Machine-learning estimates, not calculations

formula, theory, remark, interfacial work of separation [J/m²]
hexagonal MoC (10-10) on a rhombohedral RbLaO2 (0001) substrate, ML-estimated r2SCAN+rVV10, this method failed a lab check: work of separation, 0.61